Throughout this document, values are a machine-learned model's estimates of what the named functional would produce, not calculations or measurements. Some random noise has been added.

For Al(111) on B-terminated HfB2(0001) with sulfur at 0.56 monolayer coverage trapped beneath the film (remark: not checked against measurements), the ML-predicted r2SCAN work of separation (relaxed separated slabs minus the joined interface, per unit area, with the impurity on its preferred side) is about 1.1 J/m².
The film-substrate work of separation (including relaxation, with the impurity remaining on the surface where it is more stable) that ML-predicted r2SCAN assigns to a film of Bi(0001) on Al-terminated V2AlC(0001) with 2.6e14 atoms/cm² of nitrogen at the interface (remark: not checked against measurements) is 0.3 J/m².
Within ML-predicted r²SCAN+rVV10, the separation energy per unit area (after relaxation, impurity kept on the side that minimizes the energy) for the Ni(111)-on-Bi2O3(-101) interface carrying boron at an areal density of 3.3 nm^-2 (remark: this method failed a lab check: a work of adhesion's change between two substrates) comes to about 2.1 J/m².
Turning to the Al(111)/SrF2(110) stack with silicon at a dose of 4.3e14 cm^-2 between the layers (remark: not checked against measurements), the ML-predicted r2SCAN interfacial work of separation (both surfaces relaxed, impurity retained by the one that binds it more strongly) amounts to 0.4 J/m².
System: an overlayer of Mo(110) on Si-terminated CoSi(111) with oxygen impurities at 1.1e15 cm⁻² at the buried interface (remark: this method has passed no lab check, and failed one on pairs that react); functional: ML-predicted r²SCAN+rVV10; relaxed separation work (lower of the values for leaving the impurity on the film or on the substrate): 1.75 J/m².
In the ML-predicted r2SCAN description of Os(0001) on ε-TaN-structured TaN(10-11) with nitrogen at 8.1 atoms per nm² where the two meet (remark: not checked against measurements), the relaxed work of separation is about 1.98 J/m².
What does ML-predicted r2SCAN give for the relaxed work of separation (impurity left on the energetically preferred surface) of Sb(0001) bonded to Ta2O5(100) with 0.43 ML of oxygen in between (remark: not checked against measurements)? 0.7 J/m².
